## TiGe(010) surface (Pnma, no. 62)
ML-DFT-r2SCAN results
E_surf: 1.4 J/m^2

## Ca₃MnO₄ (C2/m, no. 12)
ML-r²SCAN+U results
K0: 125 GPa

## La₃Mg₃NiPt₂ (P-3, no. 147)
ML-DFT-r2SCAN results
predicted E_gap: 0.0 eV

## TiAl(101)/SrO(001) interface
ML-r²SCAN+rVV10 with HSE06 band edges results
Schottky barrier Φn: 1.0 eV

## B(01-12) [R-3m] with a KMgF₃(100) [Pm-3m] overlayer
ML-r²SCAN+rVV10 with HSE06 band edges results
ΔEv (KMgF₃ relative to B): -5.8 eV

## BaCa5Ag6 (Cmmm), (201) surface
ML-DFT-r2SCAN results
E_surf: 0.6 J/m^2

## magnesium metagermanate(010) surface (C2/c, no. 15), from the bulk band edges
ML-DFT-HSE06 results
ionization energy: 8.0 eV

## TiW (Cmmm, no. 65)
ML-DFT-r2SCAN results
ωp: 6.1 eV

## SrIrO3 (C2/c), (111) surface
ML-DFT-r2SCAN results
E_surf: 1.1 J/m^2

## TbNi₁₂B₆(10-11) surface (R-3m, no. 166)
ML-DFT-r2SCAN results
E_vac − EF: 4.2 eV

## Rb₂Ga₇Te(10-14) surface (R-3m, no. 166)
ML-r²SCAN+rVV10 results
E_vac − EF: 3.4 eV

## Cs₂ScTlSb₂Pt(10-1) surface (P2₁/c, no. 14), from the bulk band edges
ML-DFT-r2SCAN results
ionization energy: 2.6 eV

## NaAcOBr₂ (P4/nmm, no. 129), single Na ↔ Br site swap, charge: 0
ML-DFT-r2SCAN results
antisite pair formation energy (nearby sites): 3.3 eV

## amorphous SiO₂/HfO₂ with a mixed-oxide dipole layer (75% Th, 25% W)
ML-DFT-r2SCAN results
remark: a learned potential made the glass; this method failed a lab check; the HfO2 is largely crystalline
threshold voltage shift: -0.31 V

## Sr2FeTiO6 (P4/mmm)
ML-r²SCAN+U results
ωp: 2.3 eV

## RbCuMo₂O₈ (P-3, no. 147)
ML-r²SCAN and HSE06 results
εs: 8

## FeRuSi₄ (I4₁md, no. 109)
ML-r²SCAN+U results
remark: without LO-TO splitting
highest phonon wavenumber at q = 0 (without LO–TO splitting): 493 cm⁻¹

## RbLi₄AgP₂ (P6₃/mmc, no. 194)
ML-r²SCAN+rVV10 results
electron effective mass m*: 0.4 m0

## Tm₅Si₂Sb₂ (Cmce, no. 64)
ML-DFT-r2SCAN results
elastic shear modulus: 40 GPa

## glassy Si₀.₉₇La₀.₀₃O₀.₃₃N₁.₁₀₄
ML-r²SCAN+rVV10 results
remark: a learned potential made the glass
density (d): 3.1 g/cm3

## ZnGa₃ZrN₅ (P2₁, no. 4)
ML-DFT-HSE06 results
predicted E_gap: 3.4 eV

## Sc₄GeS₃ (I4/mmm, no. 139)
ML-r²SCAN+rVV10 results
K0: 100 GPa

## GaSb₀.₉₃₇₅As₀.₀₆₂₅/AlSb₀.₄₃₇₅As₀.₅₆₂₅ heterostructure on a (110) InAs substrate
ML-HSE06+SOC results
remark: this method failed a lab check
ΔEv (GaAs₀.₀₆₂₅Sb₀.₉₃₇₅ relative to AlAs₀.₅₆₂₅Sb₀.₄₃₇₅): 0.6 eV

## Hf2TaC2P (P63mc)
ML-DFT-r2SCAN results
K0: 232 GPa